A fitted model's guesses for known or invented materials (not calculations):

We ran ML-r2SCAN meta-GGA on a neutral iridium vacancy in hexagonal Ir<sub>5</sub>Si<sub>3</sub> (P6<sub>3</sub>/mcm) (Ir-rich) and found that its formation energy is 0.35 eV.